Estimates, from a fitted model

# ML-estimated Debye temperature [kelvin]; ML-estimated bulk modulus B [GPa]; ML-estimated mean atomic volume [Å³]
VSbRu<sub>0.8</sub>Rh<sub>0.2</sub> = 293, 140, 17.81
Cd<sub>0.04</sub>Mn<sub>0.96</sub>Cu<sub>0.4</sub>Te<sub>2</sub> [#57] = 183, 45, 25.4
Co2O = 363, 160, 10.38
Gd<sub>2</sub>CuSi<sub>2</sub>S<sub>2</sub>O<sub>14</sub> = 408, 72, 12.57
PbMn<sub>3</sub>N = 297, 90, 13.63
TaSc2 = 266, 80, 22.0
CuSbPd = 243, 120, 16.82
Sr<sub>2</sub>Cu<sub>2</sub>MnAs<sub>2</sub>O<sub>2</sub> = 252, 69, 16.75
As2Te2H16C5N2O10 = 249, 16, 10.90
Rb<sub>3</sub>ScO<sub>3</sub> [#12] = 240, 42, 21.3
NiBi<sub>2</sub>Pt = 180, 100, 20.8
YAgB<sub>6</sub>Ir<sub>3</sub>Au = 345, 220, 11.78
CrSe<sub>0.03</sub>Te<sub>1.57</sub> = 209, 45, 24.3
SmScS [P4/nmm] = 319, 76, 22.5
Sr5Sc2V2F26 = 341, 49, 13.66
C<sub>2</sub>RuIr = 438, 300, 10.61
La5CuPb3 = 155, 47, 31.2
Ba<sub>6</sub>Sr<sub>4</sub>MoRu<sub>8</sub>O<sub>28</sub> = 358, 140, 13.57
V<sub>0.17</sub>Nb<sub>0.83</sub> = 275, 160, 17.40
SrFe<sub>1.3</sub>Co<sub>0.7</sub>As<sub>2</sub> [#139] = 266, 63, 19.07
Se3Y = 218, 49, 24.4
ErNiGe<sub>3</sub> = 295, 100, 17.61
gadolinium ditelluride (GdTe<sub>2</sub>) = 203, 60, 29.3
Mn<sub>3</sub>Pt<sub>3</sub>N<sub>2</sub>P = 270, 160, 13.23
WNb<sub>1.96</sub>P<sub>0.04</sub> = 317, 230, 17.12
Nb<sub>0.25</sub>V<sub>0.75</sub> = 329, 170, 14.93
LaIrPO = 295, 130, 17.64
LaNi<sub>1.683</sub>P<sub>2</sub>Pd<sub>0.017</sub> = 401, 110, 16.27
CrSnTe<sub>3</sub> = 181, 33, 28.8
Ru<sub>2</sub>Si = 434, 250, 13.08
SrMn<sub>0.15</sub>Cr<sub>0.85</sub>TeO<sub>6</sub> = 404, 100, 13.44
Mo3As7 = 411, 150, 17.06